Machine-learning estimates, not calculations

{"compound": "diamond cubic Si", "space_group": "Fd-3m", "system": "1NN complex of one Cu atom in an interstitial position with Te occupying one Si site", "method": "ML-HSE06", "remark": "shallow levels aren't counted", "transition level above valence band (+2/+1) [eV]": 0.32}
{"compound": "4H-SiC", "system": "F at a site normally held by C in the first coordination shell of a single S atom replacing C", "method": "estimated HSE06", "remark": "shallow levels aren't counted", "transition level above valence band (0/-1) [eV]": 3.08}
{"compound": "ZnSe", "space_group": "F-43m", "system": "Fe migration by the interstitial mechanism, zinc-blende, charge +2", "method": "ML-estimated r2SCAN", "migration enthalpy [eV]": 0.56}
{"compound": "zircon (ZrSiO4)", "system": "Ba_Si-S_O complex", "method": "surrogate HSE06", "remark": "shallow levels aren't counted", "thermodynamic 0/-2 level above the valence band [eV]": 3.21}
{"compound": "θ-Al2O3", "system": "vacancy of O next to interstitial Cu", "method": "ML-HSE06", "defect-pair binding energy for v_O(0) + Cu_i(-1) → v_O–Cu_i(-1) [eV]": 1.63}
{"compound": "wurtzite GaN", "system": "nearest-neighbor pair of an yttrium atom occupying a gallium site and sulfur in place of one nitrogen atom", "method": "ML-HSE06", "binding energy, neutral complex from neutral partners [eV]": -0.15}
{"compound": "hexagonal BN", "system": "nearest-neighbor pair of N replacing a B atom and Lu on the B site", "method": "estimated HSE06", "pair binding energy at total charge 0 [eV]": 1.29}
{"compound": "monoclinic ZrO2", "space_group": "P21/c", "system": "nearest-neighbour pair of substitutional C on the O site and a single O interstitial", "method": "ML-HSE06", "binding energy (positive if they attract) (C_O(+4) + O_i(0) → C_O–O_i(+4)) [eV]": 4.41}
{"compound": "LaAlO3", "system": "diffusing H interstitials in the +1 charge state, rhombohedral", "method": "ML-predicted r2SCAN", "diffusion barrier [eV]": 0.46}
{"compound": "bixbyite Sc2O3", "system": "Ag_Sc–V_Sc pair in the -4 charge state", "method": "ML-estimated r2SCAN", "migration energy [eV]": 2.38}
{"compound": "m-HfO2", "system": "Ni on Hf's site next to Sr on Hf's site", "method": "surrogate HSE06", "binding energy (positive if they attract) (Ni_Hf(-2) + Sr_Hf(-2) → Ni_Hf–Sr_Hf(-4)) [eV]": -0.4}
{"compound": "rutile (TiO2)", "system": "first-neighbour pair formed by the O vacancy and S occupying one O site", "method": "ML-estimated HSE06", "remark": "shallow levels aren't counted", "depth of the +8/+6 level below the CBM [eV]": 2.35}
{"compound": "HfZrO4", "space_group": "Pc", "system": "In on Hf's site next to Re on Zr's site, an ordered alloy", "method": "surrogate HSE06", "binding energy evaluated at the host's own trapped hole's level [eV]": 0.16}
{"compound": "alpha-quartz SiO2", "space_group": "P3221", "system": "nearest-neighbor pair of a hydrogen atom at an interstitial site and beryllium in place of one silicon atom", "method": "ML-HSE06", "binding energy for Be_Si(-1) + H_i(+1) → Be_Si–H_i(0) [eV]": 2.51}
{"compound": "bulk 2H-WS2", "system": "P interstitial carrying total charge +1", "method": "ML-estimated r2SCAN", "migration barrier [eV]": 0.96}
{"compound": "wurtzite AlN", "space_group": "P63mc", "system": "one As atom in place of a host N atom with the K_i defect as its nearest neighbour", "method": "estimated HSE06", "remark": "shallow levels aren't counted", "+1/-1 charge-state transition energy above the VBM [eV]": 5.25}
{"compound": "zinc-blende GaAs", "system": "Mg on Ga's site next to interstitial Be", "method": "ML-estimated HSE06", "binding energy in the neutral charge state [eV]": 1.63}
{"compound": "garnet Y3Al5O12", "system": "interstitial Nb atoms in charge state +5", "method": "ML-estimated HSE06", "migration barrier [eV]": 1.78}
{"compound": "zinc-blende GaP", "space_group": "F-43m", "system": "Ba in place of one Ga atom next to Se substituting for P", "method": "estimated HSE06", "remark": "shallow levels aren't counted", "+1/0 level, VBM-referenced [eV]": 0.19}
{"compound": "crystalline InGaZnO4, with Ga and Zn ordered in rows", "system": "nearest-neighbor pair of the Ga vacancy and Zr in place of one In atom", "method": "ML-HSE06", "binding energy (attraction positive) for Zr_In(+1) + v_Ga(-3) → Zr_In–v_Ga(-2) [eV]": 1.16}
{"compound": "bixbyite In2O3", "system": "1NN complex of substitutional Ba on the In site with the In vacancy", "method": "surrogate HSE06", "remark": "shallow levels aren't counted", "+1/0 ionization level above the VBM [eV]": 1.07}
{"compound": "YOF", "space_group": "R-3m", "system": "vacancy-mediated Sr diffusion, rhombohedral, on Y's site, paired with a vacancy of Y, charge -4", "method": "surrogate r2SCAN", "energy barrier for diffusion (excluding formation) [eV]": 2.94}
{"compound": "2H-MoS2", "space_group": "P63/mmc", "system": "complex of Nb at a Mo site and P at a Mo site", "method": "surrogate HSE06", "complex binding energy, Nb_Mo(-1) + P_Mo(-1) → Nb_Mo–P_Mo(-2) [eV]": -0.38}
{"compound": "MgO", "system": "Fe interstitial in charge state +3, rock-salt", "method": "ML-estimated HSE06", "diffusion barrier [eV]": 0.88}